P213 CoSi(110) on Pnma SrZnO2(100) by ML-r2SCAN+rVV10 (remark: this method failed a lab check) → interfacial work of separation 1.5 J/m^2